Estimates, from a fitted model

# ML-estimated highest phonon frequency [cm⁻¹]; ML-estimated bulk modulus K [gigapascals]; ML-estimated heat of formation [eV/atom]; ML-estimated melting temperature [K]; ML-estimated indentation hardness [GPa]
Rb2TiF6 636 24.2 -3.4 849 1.43
MgLiBaCN₃ 1759 61 -0.9 1267 4.19
Nd₂SiSO₄ 887 114 -3.4 1999 6.7
rubidium sodium platinum carbide RbNaPtC₂ 1834 41.2 -0.11 1191 3.04
MoPO4 [Cmcm] 1117 79 -2.2 1280 10.2
cesium calcium iron oxide CsCaFeO₃ 680 64 -2.3 1592 3.94
CaSr₃Sb₂O₉ 762 121 -2.7 2213 6.4
tantalum silver sulfide TaAg₃S₄ [P4̄3m] 399 24.1 -0.54 1097 1.30
Cd(BS2)2 751 55 -0.59 1110 4.39
calcium boride CaB 682 56 -0.32 1742 4.68
CuW2Br 269 76 -0.07 1418 3.85
Si0.47Ge0.53 444 86 -0.04 1361 9.0
Cu1.63Ni0.37O 600 116 -0.69 1440 2.44
Sc₂Si₂Ag₄O₉ 959 114 -2.3 1469 5.3
lithium ytterbium sulfide LiYbS₂ 312 61 -2.0 1667 2.88
Rb-Cu-Mn-Al compound RbCu₀.₉Mn₀.₁Al₂ 372 31.3 -0.10 869 3.18
MnDy₂Se₂O₅ 700 90 -2.5 1529 4.82
lanthanum yttrium magnesium oxide LaYMg₃O₆ [R3̄c] 673 130 -3.4 2147 8.2
cesium calcium iodide Cs₃Ca₂I₉ [P6₃/mmc] 171 10.8 -1.7 865 0.53
KRb₂OF₆N₆ 1568 15.6 -1.3 445 0.63
cadmium copper oxide CdCu₃O₄ 569 94 -0.9 1284 4.43
Fe2O8Te3 760 41.0 -1.3 1039 2.99
InBa₂SbO₆ 753 161 -2.5 2087 9.8
CaC₀.₉₂Ce₀.₀₈N₂ 2145 73 -0.9 1604 4.35
Na3MgH3C7N8 2920 20.5 -0.16 495 1.43
Cs2RbInBr6 204 13.1 -1.7 891 0.58
La₃WI₃Se₆ 274 36.3 -1.5 1370 2.02
K3Sb2Br9 213 13.7 -1.2 786 0.51
Re₃NaRb₆BH₃₁ 2247 15.4 -0.23 599 1.22
sodium strontium oxide Na₂Sr₁₁O₁₀ 341 72 -2.7 1979 3.34
CaPdO2 589 119 -2.0 1729 7.1
Ba₀.₃₇Sr₀.₆₃Fe₂NiO₅ 746 124 -2.0 1708 7.3